Estimates for ideal, clean interfaces

With surrogate r2SCAN+rVV10, we obtain for CaUO4(01-12) [R-3m] covered by Ni(111) [Fm-3m] (remark: this method failed a lab check: work of separation) a work per unit area to separate the interface into two free surfaces of 1.71 J m⁻².
Calculations on I4/mmm SrGa4(112) on I4/mmm Sr3Ti2O7(001) with surrogate r2SCAN+rVV10 (remark: this method failed a lab check: work of separation) yield a work per unit area to separate the interface into two free surfaces of 0.7 J m⁻².
With surrogate r2SCAN+rVV10, we obtain for Sr3Sn2O7(100) [Cmcm] covered by SrZrO3(101) [Pnma] a work per unit area to separate the interface into two free surfaces of 2.71 J m⁻².
Calculations on the Nb(110)–Ta2O5(100) interface with surrogate r2SCAN+rVV10 (remark: this method failed a lab check: a work of adhesion's change between two substrates) yield a reversible work per unit area to separate the interface into two free surfaces of 2.15 J m⁻².
Calculations on ZrIr3(110) [Pm-3m] covered by V(110) [Im-3m] with surrogate r2SCAN+rVV10 yield a work per unit area to separate the interface into two free surfaces of 6.08 J m⁻².
With surrogate r2SCAN+rVV10, we obtain for BaSnF6(10-10) [R-3] covered by AlGaN2(100) [Pmc2_1] [wurtzite (11-20)] a work per unit area to separate the interface into two free surfaces of 1.87 J m⁻².
Calculations on P63/mmc V2AlC(0001) on P3221 SiO2(01-11) with surrogate r2SCAN+rVV10 (remark: this method failed a lab check: work of separation) yield a work per unit area to separate the interface into two free surfaces of 2.47 J m⁻².
Calculations on the Sr(001)–Y-terminated YB2(11−21) interface with surrogate r2SCAN+rVV10 (remark: this method has passed no lab check, and failed one on pairs that react) yield a reversible work per unit area to separate the interface into two free surfaces of 1.05 J m⁻².
Calculations on Mo(100) [Im-3m] covered by IrO2(100) [P4_2/mnm] with surrogate r2SCAN+rVV10 yield a work per unit area to separate the interface into two free surfaces of 4.94 J m⁻².
Calculations on the La(001)–NbN(001) interface with surrogate r2SCAN+rVV10 (remark: this method has passed no lab check, and failed one on pairs that react) yield a reversible work per unit area to separate the interface into two free surfaces of 1.98 J m⁻².
With surrogate r2SCAN+rVV10, we obtain for Ir(111) on HfN(110) (rock salt structure) (remark: this method has passed no lab check, and failed one on pairs that react) a reversible work per unit area to separate the interface into two free surfaces of 4.26 J m⁻².
With surrogate r2SCAN+rVV10, we obtain for La10Si8O3(10-10) [P6/mmm] covered by TaB(001) [Cmcm] a work per unit area to separate the interface into two free surfaces of 2.97 J m⁻².
Calculations on TiC(100) [Fm-3m] covered by HgIn(10-14) [R-3m] with surrogate r2SCAN+rVV10 yield a work per unit area to separate the interface into two free surfaces of 1.26 J m⁻².
Calculations on Ba3P14(010) [P2_1/c] covered by MgSe2(100) [Pa-3] with surrogate r2SCAN+rVV10 yield a work per unit area to separate the interface into two free surfaces of 0.36 J m⁻².
Calculations on RbCaF3(100) [Pm-3m] covered by AlSb(110) [F-43m] with surrogate r2SCAN+rVV10 yield a work per unit area to separate the interface into two free surfaces of 0.57 J m⁻².
With surrogate r2SCAN+rVV10, we obtain for the Fe(110)–diamond-type C(001) interface (remark: this method failed its lab check) a reversible work per unit area to separate the interface into two free surfaces of 3.7 J m⁻².
With surrogate r2SCAN+rVV10, we obtain for Fm-3m HoS(100) on Pm-3m ScRh3(100) a work per unit area to separate the interface into two free surfaces of 3.09 J m⁻².
With surrogate r2SCAN+rVV10, we obtain for Fd-3m La2Zr2O7(110) on Cc Cu2SiSe3(010) a work per unit area to separate the interface into two free surfaces of 0.86 J m⁻².
Calculations on CdS(100) [F-43m] covered by TiAlN2(110) [P4/mmm] [rock salt (100)] with surrogate r2SCAN+rVV10 (remark: this method failed a lab check: work of separation) yield a work per unit area to separate the interface into two free surfaces of 1.08 J m⁻².
Calculations on RbLaS2(0001) [R-3m] covered by RuAl(111) [Pm-3m] with surrogate r2SCAN+rVV10 (remark: this method failed a lab check: work of separation) yield a work per unit area to separate the interface into two free surfaces of 0.46 J m⁻².
With surrogate r2SCAN+rVV10, we obtain for Os(10-10) [P6_3/mmc] covered by CoPt(101) [P4/mmm] a work per unit area to separate the interface into two free surfaces of 4.41 J m⁻².
Calculations on Ru(10-11) [P6_3/mmc] covered by Cd(10-10) [P6_3/mmc] with surrogate r2SCAN+rVV10 yield a work per unit area to separate the interface into two free surfaces of 3.03 J m⁻².
Calculations on InTe(110) [Fm-3m] covered by WC(10-10) [P-6m2] with surrogate r2SCAN+rVV10 yield a work per unit area to separate the interface into two free surfaces of 1.18 J m⁻².
With surrogate r2SCAN+rVV10, we obtain for the Mo(110)–PtCoO2(11−20) interface (remark: this method has passed no lab check, and failed one on pairs that react) a reversible work per unit area to separate the interface into two free surfaces of 3.88 J m⁻².